Cu-Sn-Bi compound CuSnBi (F-43m, No. 216) by ML-DFT (r2SCAN) -> θD 146 K
Sr-Au-Ga compound SrAu3Ga4 (P4/mmm, No. 123) by ML-DFT (r2SCAN) -> θD 187 K
Ga12Mo2Pt3Ru6Zn3 (P-3m1, No. 164) by ML-DFT (r2SCAN) -> θD 352 K
La-Pt-Ag compound LaPt4Ag (F-43m, No. 216) by ML-DFT (r2SCAN) -> θD 256 K
Ce3InSb (P63/mcm) by ML-r²SCAN+rVV10 -> θD 210 K
magnesium molybdenum oxide (MgMo2O7) (P21, No. 4) by ML-DFT (r2SCAN) -> θD 281 K
Ba5Zn2Ge2Sb3As (Ima2) by ML-r²SCAN+rVV10 -> θD 205 K
Mg8Sc2Zn9Ag3Ru6 (R-3m) by ML-DFT (r2SCAN) -> θD 343 K
Ba-Mg-Ag compound Ba2Mg12Ag5 (R-3m, No. 166) by ML-DFT (r2SCAN) -> θD 249 K
Br4FPu2 (R-3m, No. 166) by ML-r²SCAN+U+rVV10 -> θD 143 K
nickel zinc carbide (Ni6Zn2C) (Fm-3m, No. 225) by ML-DFT (r2SCAN) -> θD 465 K
Ba3ScTi2O8 (P-3m1) by ML-r²SCAN+U -> θD 394 K